Estimated by a model fitted to DFT

Q: What does surrogate r²SCAN+rVV10 give for Tl (0001) in contact with V2C (110) (remark: this method has passed no lab check, and failed one on pairs that react)?
A: The work of separation (WoS) is 1.98 J m-2.

Q: What does surrogate r²SCAN+rVV10 give for hexagonal Os (0001)/tetragonal TaO2 (100)?
A: The work of interfacial separation is 2.35 J m-2.

Q: What does surrogate r²SCAN+rVV10 give for cubic TiC (100)/orthorhombic TiB (101)?
A: The work of interfacial separation is 3.6 J m-2.

Task: estimate the surrogate r²SCAN+rVV10 result for tetragonal HgCdTe2 (100) [zincblende (110)]/cubic ZnSe (110).
Answer: work of interfacial separation 0.23 J m-2

Task: estimate the surrogate r²SCAN+rVV10 result for cubic CsPbCl3 (100)/orthorhombic CaPtO3 (011).
Answer: work of interfacial separation 1.08 J m-2

Q: What does surrogate r²SCAN+rVV10 give for R-3 Mo3Te4(10-11) on Pm-3n Mo3Ge(100)?
A: The work of interfacial separation is 2.41 J m-2.

Q: What does surrogate r²SCAN+rVV10 give for hexagonal Tl (10-11)/orthorhombic HfSi (001)?
A: The work of interfacial separation is 1.42 J m-2.

Task: estimate the surrogate r²SCAN+rVV10 result for rhombohedral RbYS2 (0001)/orthorhombic BaCu2Se2 (101).
Answer: work of interfacial separation 0.32 J m-2

Task: estimate the surrogate r²SCAN+rVV10 result for tetragonal TiSb2 (112)/hexagonal Na3Sb (0001) (remark: this method failed a lab check: work of separation).
Answer: work of interfacial separation 0.91 J m-2

Task: estimate the surrogate r²SCAN+rVV10 result for tetragonal Ta2Si (211)/tetragonal RuO2 (100).
Answer: work of interfacial separation 4.75 J m-2

Q: What does surrogate r²SCAN+rVV10 give for cubic CoSi2 (110)/orthorhombic BaPd (111)?
A: The work of interfacial separation is 2.18 J m-2.

Task: estimate the surrogate r²SCAN+rVV10 result for tetragonal W2B (101)/orthorhombic V6Si5 (110).
Answer: work of interfacial separation 5.24 J m-2